We used a machine-learned model to estimate what the named method would give for every value below; these are not calculations or measurements. Some random noise has been added.

For the work of separation after relaxation of CuZn(110) on MoB2(01-12) (rhombohedral MoB2 structure) with 1.3e15 atoms/cm² of H between them (remark: not checked against measurements), ML-estimated r2SCAN yields 0.9 J/m².
In ML-estimated r2SCAN, the work of separation (relaxed separated slabs minus the joined interface, per unit area, with the impurity on its preferred side) associated with TiN(001) in contact with pseudobrookite-type Ta3N5(110) across an interface containing 9.8 atoms of S per square nanometre (remark: not checked against measurements) is about 0.4 J/m2.
Checked the ML-estimated r2SCAN+rVV10 relaxed work of separation (cost per unit area of detaching the film, with the impurity on the more favourable face) for Al(001) deposited over Al at 8.0 atoms per nm² on VN(001) (rock salt structure) (remark: this method has passed no lab check, and failed one on pairs that react) and got 1.8 J/m2.
The relaxed work of adhesion for HfN(001) (rock salt structure) coated with Cu(111), with Zr at a dose of 3.9e14 cm^-2 at the boundary (remark: this method has passed no lab check, and failed one on pairs that react), according to ML-estimated r2SCAN+rVV10, is 3.4 J/m2.
The value we adopt for the ML-estimated r2SCAN relaxed work of separation (cost per unit area of detaching the film, with the impurity on the more favourable face) of the W(110)/rock salt-type ZrC(110) interface with 14.4 atoms/nm² of F (remark: not checked against measurements) is about 1.1 J/m2.
In the ML-estimated r2SCAN+rVV10 description of an overlayer of Pd(001) on SnO2(101) (rutile structure) with Cl at 10.4 atoms per nm² at the buried interface (remark: this method failed a lab check: a work of adhesion's change between two substrates), the relaxed work of separation is about 0.3 J/m².
The relaxed separation work obtained with ML-estimated r2SCAN for PtSi(210) (MnP structure) covered first with 1 ML of Ti and then with K(110) (remark: not checked against measurements) is 0.62 J/m².
Within the ML-estimated r2SCAN approximation, the relaxed work of separation for a film of Ru(0001) on B-type pentoxide-type Ta2O5(100) with F at 6.2 atoms per nm² at the interface (remark: not checked against measurements) takes the value 0.8 J/m2.
ML-estimated r2SCAN | the In(101)/orthorhombic perovskite-type YAlO3(100) interface with 0.55 ML of C (remark: not checked against measurements) | relaxed work of separation | 0.4 J/m²
With ML-estimated r2SCAN+rVV10, the relaxed adhesion energy (work per area to split the interface, minimized over which surface keeps the impurity) for an overlayer of Ag(111) on rutile-type GeO2(101) with 2.2e14 O atoms per square centimetre at the buried interface (remark: this method failed a lab check: a work of adhesion's change between two substrates) is 1.6 J/m2.
The predicted work of adhesion (energy per area to part the interface into relaxed surfaces, leaving the impurity where the energy is lower) for Cu(111) on rock salt-type CaO(001) with S impurities at 2.5e14 cm⁻² where the two meet (remark: this method failed a lab check: a work of adhesion's change between two substrates), using ML-estimated r2SCAN+rVV10, is 0.69 J/m².
The interfacial work of separation obtained with ML-estimated r2SCAN+rVV10 for the TiAl(101)/baddeleyite-type HfO2(111) stack with H at 0.50 monolayer coverage between the layers (remark: this method failed a lab check: a work of adhesion's change between two substrates) is 1.3 J/m2.
